According to ML-HSE06 hybrid DFT, the H(O) defect in Li8PbO6 (octalithium plumbate) in R-3 (remark: further charges may be stable) has a (0/-1) thermodynamic transition level above the valence band edge of 3.33 eV.

At the ML-HSE06 hybrid DFT level, the N(Se) defect in ordered AgInTe0.5Se1.5 in C2 (remark: further charges may be stable) shows a (0/-1) thermodynamic transition level above the valence band edge of 0.07 eV.

At the ML-HSE06 hybrid DFT level, the O(Cl) defect in Cl1 In1 S4 Tb2 in C2/m (remark: further charges may be stable; 4f levels left out) shows a (0/-1) thermodynamic transition level above the valence band edge of 0.40 eV.

At the ML-DD-RSH-CAM level, Li on C's site in SrCa(CO3)2 in Pmc21 (remark: further charges may be stable) shows a (0/-1) thermodynamic transition level above the valence band edge of 3.66 eV.

According to ML-r2SCAN+rVV10 with HSE06 band edges, the Ga(Te) defect in Ba1 Te4 in P21/c (remark: further charges may be stable) has a (0/-1) thermodynamic transition level above the valence band edge of 0.45 eV.

At the ML-HSE06 hybrid DFT level, As on Si's site in Si2SeS3 in Cm (remark: further charges may be stable) shows a (0/-1) thermodynamic transition level above the valence band edge of 1.96 eV.

At the ML-r2SCAN+rVV10 with HSE06 band edges level, the Ni(Mg) defect in Ag1 In1 Mg2 Te4 in I-42m (remark: further charges may be stable) shows a (0/-1) thermodynamic transition level above the valence band edge of 1.38 eV.

At the ML-r2SCAN with HSE06 band edges level, W on Ta's site in Ba3MgTa2O9 in P-3m1 (remark: further charges may be stable) shows a (0/-1) thermodynamic transition level above the valence band edge of 4.21 eV.

At the ML-r2SCAN+rVV10 with HSE06 band edges level, the Cl(S) defect in WSeS (tungsten sulfide selenide) in R3m (remark: further charges may be stable) shows a (0/-1) thermodynamic transition level above the valence band edge of 1.46 eV.

According to ML-r2SCAN with HSE06 band edges, the Cu(Se) defect in Cu1 Ga5 S4 Se4 in P-42m (remark: further charges may be stable) has a (0/-1) thermodynamic transition level above the valence band edge of 1.22 eV.

At the ML-HSE06 hybrid DFT level, Be on N's site in Be2InSi2N5 in P21 (remark: further charges may be stable) shows a (0/-1) thermodynamic transition level above the valence band edge of 3.32 eV.

According to ML-r2SCAN+rVV10 with HSE06 band edges, the Sr(Li) defect in Li2 Si1 Sr1 Te4 in I-42m (remark: further charges may be stable) has a (0/-1) thermodynamic transition level above the valence band edge of 1.43 eV.

At the ML-HSE06 hybrid DFT level, the Ga(Sn) defect in O8 Sn3 Zn2 in P63mc (remark: further charges may be stable) shows a (0/-1) thermodynamic transition level above the valence band edge of 0.89 eV.

According to ML-DD-RSH-CAM, Mg on La's site in SrLaAgSe2S in Cmcm (remark: further charges may be stable) has a (0/-1) thermodynamic transition level above the valence band edge of 0.41 eV.

According to ML-HSE06 hybrid DFT, Li on Sn's site in BaSn2O3 in C2/c (remark: further charges may be stable) has a (0/-1) thermodynamic transition level above the valence band edge of 0.12 eV.

According to ML-DD-RSH-CAM, the Si(N) defect in Mg1 N5 O2 P3 Sr1 in P21/c (remark: further charges may be stable) has a (0/-1) thermodynamic transition level above the valence band edge of 3.69 eV.

According to ML-r2SCAN+rVV10 with HSE06 band edges, the O(Sb) defect in Ba2 Ge1 S10 Sb4 in P42/mbc (remark: further charges may be stable) has a (0/-1) thermodynamic transition level above the valence band edge of 0.56 eV.

According to ML-r2SCAN with HSE06 band edges, the Al(Ti) defect in Ca2 O4 Ti1 in Pnma (remark: further charges may be stable) has a (0/-1) thermodynamic transition level above the valence band edge of 1.86 eV.

According to ML-r2SCAN with HSE06 band edges, the N(Te) defect in O11 Te4 Yb2 in C2/c (remark: further charges may be stable) has a (0/-1) thermodynamic transition level above the valence band edge of 1.68 eV.

According to ML-HSE06 hybrid DFT, the N(i) defect in Sn3N4 (tritin tetranitride) in Fd-3m (remark: further charges may be stable) has a (0/-1) thermodynamic transition level above the valence band edge of 1.91 eV.

At the ML-r2SCAN with HSE06 band edges level, vanadium substituting for Hf in Hf1 Li2 Se1 Te2 in C2/m (remark: further charges may be stable) shows a (0/-1) thermodynamic transition level above the valence band edge of 0.39 eV.

At the ML-r2SCAN with HSE06 band edges level, the Ho(Sr) defect in As1 F1 Sr1 Zn1 in P4/nmm (remark: further charges may be stable; 4f levels left out) shows a (0/-1) thermodynamic transition level above the valence band edge of 1.58 eV.

According to ML-HSE06 hybrid DFT, the V(O) defect in F1 O4 Tm3 in C2/m (remark: further charges may be stable; 4f levels left out) has a (0/-1) thermodynamic transition level above the valence band edge of 5.62 eV.

According to ML-DD-RSH-CAM, the Sn(In) defect in ordered CuInTe1.5S0.5 in C2 (remark: further charges may be stable) has a (0/-1) thermodynamic transition level above the valence band edge of 1.12 eV.